To the reader: each result here is what a machine-learned model estimates the named functional would give, not a calculation or measurement. Some random noise has been added.

Evaluating the interface segregation energy (lowest-energy interface site minus semiconductor bulk site) for a single chromium interstitial at the buried interface of dizirconium silicide (relaxed from COD 2310931)-covered SiGe (110) (remark: an idealized interface) with ML-estimated DFT-r2SCAN gives -2.45 eV.
The ML-estimated DFT-r2SCAN best-site segregation energy (interface minus semiconductor interior) for germanium substituting for Si sitting between the PtSn film and the silicon (110) surface (remark: an idealized interface) is about 0.3 eV.
When the complex formed by a substitutional La impurity at the Ga site and a substitutional Te impurity at the O site (La_Ga–Te_O) in beta-Ga2O3 is treated with ML-estimated DFT-HSE06, the binding energy (positive if they attract) (between neutral defects) is about -0.73 eV.
With ML-estimated DFT-r2SCAN, the segregation energy for interstitial tungsten at the SiGe (001) face beneath a layer of rhodium silicide (remark: an idealized interface) is -2.15 eV.
Within ML-estimated DFT-HSE06, the complex binding energy (neutral defects, isolated defects minus complex) for the chlorine–oxygen complex (Cl_As–O_i) in zinc blende AlAs (F-43m, cubic) comes to 3.1 eV.
For selenium at a site normally held by Ge at the interface between sodium (bcc) and germanium (110) (remark: an idealized interface), ML-estimated DFT-r2SCAN gives the interfacial dopant segregation energy as -4.2 eV.
In the ML-estimated DFT-HSE06 description of the SeTeV complex in diamond-cubic germanium, the total complex binding energy (summed formation energies of the neutral constituents minus that of the neutral cluster) is about 4.4 eV.
For calcium (111)/Ti-terminated Ti2AlC (0001) with manganese at 2.1 atoms per nm² between film and substrate (remark: not checked against measurements), the relaxed work of separation at the ML-estimated DFT-r2SCAN level of theory is 1.9 J m-2.
With the ML-estimated DFT-HSE06 functional, the binding energy (positive if they attract) (between neutral defects) for a vacancy of Se next to C on W's site in 2H-WSe2 (P63/mmc) works out to about 2.33 eV.
The incremental interstitial binding energy obtained with ML-estimated DFT-HSE06 for diamond-cubic Ge (Fd-3m) containing interstitial sodium attached to a dopant-vacancy complex of composition Mg3V (remark: all defects neutral) is 1.62 eV.
Estimated complex binding energy (neutral pair from neutral constituents, positive = bound) for a complex of a germanium dopant on an yttrium site and interstitial gold in C-type yttria (ML-estimated DFT-HSE06): about 4.22 eV.
Density functional theory with ML-estimated DFT-HSE06 puts the E_b (neutral pair from neutral constituents, positive if bound) for the Pt–H complex (Pt_i–H_S) in 2H-molybdenum disulphide at 1.16 eV.
The ML-estimated r2SCAN+rVV10 relaxed separation energy per unit area for a film of rhodium (111) on platinum silicide (011) with 1.3e15 atoms/cm² of nitrogen at the interface (remark: this method has passed no lab check, and failed one on pairs that react) is 1.4 J m-2.
When an interstitial B atom paired with W at the Zn position (B_i–W_Zn) in cubic ZnTe is treated with ML-estimated DFT-HSE06, the pairing energy for neutral defects (energy cost of separating the pair) is 2.7 eV.
